Estimates for ideal, clean interfaces

Q: What does surrogate r²SCAN+rVV10 give for Im-3m Li(110) on P-3m1 BaMg2Sb2(0001) (remark: this method failed a lab check: work of separation)?
A: The ideal work of separation is 0.96 J/m^2.

Task: estimate the surrogate r²SCAN+rVV10 result for a film of Pnma PtSi (011) on P6/mmm ThIr5 (10-10).
Answer: ideal work of separation 3.43 J/m^2

Q: What does surrogate r²SCAN+rVV10 give for Pm-3m ZrRu(100) on P63/mmc Nd(0001)?
A: The ideal work of separation is 3.68 J/m^2.

Task: estimate the surrogate r²SCAN+rVV10 result for Fm-3m Pt(111) on R-3m Bi(0001).
Answer: ideal work of separation 1.61 J/m^2

Q: What does surrogate r²SCAN+rVV10 give for a film of P-62m Pd2Si (11-21) on Im-3m Fe (110)?
A: The ideal work of separation is 3.78 J/m^2.

Task: estimate the surrogate r²SCAN+rVV10 result for a film of P41212 Ti5Si4 (001) on Fm-3m MgO (100) (remark: this method failed a lab check: work of separation).
Answer: ideal work of separation 1.18 J/m^2

Task: estimate the surrogate r²SCAN+rVV10 result for a film of I4/mmm Ba4As2O (001) on I41/a AgTcO4 (001).
Answer: ideal work of separation 0.84 J/m^2

Task: estimate the surrogate r²SCAN+rVV10 result for a film of P6322 CaTa4O11 (11-20) on P63/mmc K3Bi (10-10).
Answer: ideal work of separation 1.25 J/m^2

Q: What does surrogate r²SCAN+rVV10 give for a film of Fd-3m SrPd2 (100) on I41md NbAs (001)?
A: The ideal work of separation is 2.96 J/m^2.

Q: What does surrogate r²SCAN+rVV10 give for a film of Pbcn MgTe2O5 (001) on F-43m BAs (110)?
A: The ideal work of separation is 0.31 J/m^2.

Q: What does surrogate r²SCAN+rVV10 give for a film of Pnma BaCu2Se2 (101) on I222 Ag2BaSnS4 (010)?
A: The ideal work of separation is 0.72 J/m^2.

Q: What does surrogate r²SCAN+rVV10 give for I4/mcm Zr2Ni(101) on P4/mmm TaRu(111)?
A: The ideal work of separation is 4.61 J/m^2.

Q: What does surrogate r²SCAN+rVV10 give for a film of P6422 TaSi2 (0001) on R-3m RbTbSe2 (10-11) (remark: this method failed a lab check: work of separation)?
A: The ideal work of separation is 0.79 J/m^2.

Task: estimate the surrogate r²SCAN+rVV10 result for a film of Pm-3n V3Ge (100) on Immm V3B4 (001).
Answer: ideal work of separation 4.97 J/m^2

Q: What does surrogate r²SCAN+rVV10 give for a film of P63/m Ti3Se4 (10-10) on Fm-3m Au (110)?
A: The ideal work of separation is 1.58 J/m^2.

Task: estimate the surrogate r²SCAN+rVV10 result for a film of Pnnm InS (010) on R-3m NaLuS2 (0001).
Answer: ideal work of separation 0.46 J/m^2